According to ML-r²SCAN, CaZnBi₂ (I4/mmm) has a ΔEf of -0.47 eV/atom.

According to ML-r²SCAN, ZnCuTe2Ir (Cm) has a ΔEf of -0.18 eV/atom.

At the ML-r²SCAN level, Cu₆GaO₈ (Fm3̄m) shows a ΔEf of -0.90 eV/atom.

According to ML-HSE06+D3, AgMg₂InSe₄ (I4̄2m) has a ΔEf of -0.96 eV/atom.

According to ML-r²SCAN, Y₃CrO₆ (R3̄) has a ΔEf of -3.52 eV/atom.

According to ML-r²SCANh, YAl₃Co₄O₁₂ (Amm2) has a ΔEf of -2.40 eV/atom.

At the ML-r²SCAN+rVV10 level, Cs4AtCl3 (Cmmm) shows a ΔEf of -2.10 eV/atom.

According to ML-r²SCANh, Li2In2AlGe2As (Cc) has a ΔEf of -0.36 eV/atom.